Machine-learning estimates, not calculations

We ran ML-r2SCAN+rVV10 on bcc Cr(100)/hexagonal NdGa2(10-12) and found that its work of separation is 2.78 J m-2. We ran ML-r2SCAN+rVV10 on tetragonal CuAu(001)/tetragonal ZnF2(101) (remark: this method failed a lab check: work of separation) and found that its work of separation is 1 J m-2. When cubic Fe(110)/tetragonal SnO2(100) is calculated with ML-r2SCAN+rVV10 (remark: this method failed a lab check: work of separation), the work of separation is 2.99 J m-2. When P-6m2 TaN(10-10) on Pm-3m RbGeI3(110) is calculated with ML-r2SCAN+rVV10 (remark: this method failed a lab check: work of separation), the work of separation is 0.25 J m-2. We ran ML-r2SCAN+rVV10 on hexagonal NiAs(10-11)/orthorhombic BaAg2(121) and found that its work of separation is 1.6 J m-2. When I4/mcm Hf2Si(001) on F-43m ScPtSb(100) is calculated with ML-r2SCAN+rVV10 (remark: this method failed a lab check: work of separation), the work of separation is 2.92 J m-2. When cubic DyH2(111)/6H SiC(0001)B is calculated with ML-r2SCAN+rVV10 (remark: this method failed a lab check: work of separation), the work of separation is 3.32 J m-2. We ran ML-r2SCAN+rVV10 on cubic VN(100)/orthorhombic Sb2Se3(101) (remark: this method failed a lab check: work of separation) and found that its work of separation is 0.68 J m-2. When cubic SrMg(100)/orthorhombic LaOS(201) is calculated with ML-r2SCAN+rVV10 (remark: this method failed a lab check: work of separation), the work of separation is 2.23 J m-2. When trigonal Ni2In3(10-10)/β-Mo2N(101) is calculated with ML-r2SCAN+rVV10, the work of separation is 4.11 J m-2. When SiO2(001) (I-42d)/tetragonal Ba3SiO5(112) is calculated with ML-r2SCAN+rVV10, the work of separation is 1.52 J m-2. We ran ML-r2SCAN+rVV10 on orthorhombic Cr3C2(001)/rhombohedral Sr3P2O8(01-12) (remark: this method failed a lab check: work of separation) and found that its work of separation is 1.28 J m-2. We ran ML-r2SCAN+rVV10 on bcc Nb(100)/cubic MgSe2(100) (remark: this method failed a lab check: work of separation) and found that its work of separation is 3.42 J m-2. When hexagonal NbSe2(0001)/rhombohedral PtTe(0001) is calculated with ML-r2SCAN+rVV10, the work of separation is 0.43 J m-2. When hexagonal InGaO3(0001)/tetragonal AgInS2(101) is calculated with ML-r2SCAN+rVV10, the work of separation is 0.85 J m-2. When hexagonal TaSi2(10-11)/AuCu3-type TmIn3(110) is calculated with ML-r2SCAN+rVV10, the work of separation is 2.38 J m-2. When Cmcm NbB(001) on R-3c LaAlO3(10-14) is calculated with ML-r2SCAN+rVV10 (remark: this method failed a lab check: work of separation), the work of separation is 1.59 J m-2. We ran ML-r2SCAN+rVV10 on rhombohedral Sr2NI(10-14)/trirutile Bi2MgO6(101) and found that its work of separation is 2.15 J m-2. We ran ML-r2SCAN+rVV10 on the La(001)/B-ended MgB2(10−14) interface (remark: this method has passed no lab check, and failed one on pairs that react) and found that its work of separation is 2.65 J m-2. When cubic SrO(100)/orthorhombic BaCO3(101) is calculated with ML-r2SCAN+rVV10, the work of separation is 0.51 J m-2. When MoSi2-type TaNi2(001)/body-centered tetragonal In(101) is calculated with ML-r2SCAN+rVV10, the work of separation is 3.22 J m-2. When bcc W(100)/anti-ThCr2Si2-type Gd2BiO2(103) is calculated with ML-r2SCAN+rVV10, the work of separation is 3.04 J m-2. When rock-salt ErAs(100)/pyrite-type CuS2(100) is calculated with ML-r2SCAN+rVV10, the work of separation is 1.11 J m-2. When Im-3m Ta(100) on Fm-3m SnTe(100) is calculated with ML-r2SCAN+rVV10 (remark: this method failed a lab check: work of separation), the work of separation is 2.64 J m-2. We ran ML-r2SCAN+rVV10 on trigonal Co2AlSi2(0001)/cubic Si(100) (remark: this method failed a lab check: work of separation) and found that its work of separation is 2.24 J m-2. When tetragonal TaMoN(001)/cubic ScPdSb(110) is calculated with ML-r2SCAN+rVV10 (remark: this method failed a lab check: work of separation), the work of separation is 1.64 J m-2. We ran ML-r2SCAN+rVV10 on cubic LaSb(100)/ε-GaSe(0001) (remark: this method failed a lab check: work of separation) and found that its work of separation is 0.31 J m-2. We ran ML-r2SCAN+rVV10 on cubic LaRh2(111)/tetragonal CoPt(100) and found that its work of separation is 3.37 J m-2. When tetragonal YSi2(001)/tetragonal ZnSnP2(100) is calculated with ML-r2SCAN+rVV10 (remark: this method failed a lab check: work of separation), the work of separation is 1.35 J m-2. We ran ML-r2SCAN+rVV10 on cubic Fe4N(110)/tetragonal Mo3B2(110) and found that its work of separation is 5.27 J m-2. We ran ML-r2SCAN+rVV10 on Fm-3m CaF2(111) on Cmcm CsCuO(110) and found that its work of separation is 0.23 J m-2. We ran ML-r2SCAN+rVV10 on Pm-3m VIr3(100) on P-6m2 WC(11-20) and found that its work of separation is 5.59 J m-2.